Machine-learning estimates, not calculations

compound & functional & remark & result \\
\hline
BaNb4O6(100) on top of LaN(100) & ML-estimated r2SCAN+rVV10 & this method failed a lab check: work of separation & work per unit area to separate the interface into two free surfaces 2.17 J/m^2 \\
Ni2In3(01-11) on top of CaTe(100) & ML-estimated r2SCAN+rVV10 & this method failed a lab check: work of separation & work per unit area to separate the interface into two free surfaces 0.61 J/m^2 \\
NbB(001) on top of Ti2O3(0001) & ML-estimated r2SCAN+rVV10 & - & work per unit area to separate the interface into two free surfaces 2.94 J/m^2 \\
WP2(010) on top of TiAl(101) & ML-estimated r2SCAN+rVV10 & - & work per unit area to separate the interface into two free surfaces 2.91 J/m^2 \\
DyCl3(010) on top of ZnTe(111)B & ML-estimated r2SCAN+rVV10 & - & work per unit area to separate the interface into two free surfaces 0.2 J/m^2 \\
monoclinic MoO2(10-1) on top of BaNbO3(111) & ML-estimated r2SCAN+rVV10 & - & work per unit area to separate the interface into two free surfaces 3.08 J/m^2 \\
Hf(10-11) on top of V3Sb(100) & ML-estimated r2SCAN+rVV10 & - & work per unit area to separate the interface into two free surfaces 3.77 J/m^2 \\
PdCu3(111) on top of hexagonal CdSe(0001)A & ML-estimated r2SCAN+rVV10 & this method failed a lab check: work of separation & work per unit area to separate the interface into two free surfaces 1.08 J/m^2 \\
Cd(0001) on top of Gd3NbO7(111) & ML-estimated r2SCAN+rVV10 & this method failed a lab check: work of separation & work per unit area to separate the interface into two free surfaces 0.64 J/m^2 \\
HoMg(110) on top of monoclinic BiVO4(010) & ML-estimated r2SCAN+rVV10 & this method failed a lab check: work of separation & work per unit area to separate the interface into two free surfaces 3.28 J/m^2 \\
Sr(111) on Nb2O5(111) (B-type pentoxide structure) & ML-estimated r2SCAN+rVV10 & this method failed a lab check: a work of adhesion's change between two substrates & reversible work per unit area to separate the interface into two free surfaces 1.86 J/m^2 \\
PaAs(100) on top of MgO(100) & ML-estimated r2SCAN+rVV10 & this method failed a lab check: work of separation & work per unit area to separate the interface into two free surfaces 0.84 J/m^2 \\
Ta3Al2C(100) on top of Ca2Sn(100) & ML-estimated r2SCAN+rVV10 & this method failed a lab check: work of separation & work per unit area to separate the interface into two free surfaces 2.04 J/m^2 \\
Pt3Ge(112) on top of Cu2ZnSnSe4(100) & ML-estimated r2SCAN+rVV10 & this method failed a lab check: work of separation & work per unit area to separate the interface into two free surfaces 1.67 J/m^2 \\
Pt3Sn(111) on Li2O(111) (antifluorite structure) & ML-estimated r2SCAN+rVV10 & this method failed a lab check: a work of adhesion's change between two substrates & reversible work per unit area to separate the interface into two free surfaces 0.72 J/m^2 \\
TiRu(111) on top of InP(111)A & ML-estimated r2SCAN+rVV10 & this method failed a lab check: work of separation & work per unit area to separate the interface into two free surfaces 3.43 J/m^2 \\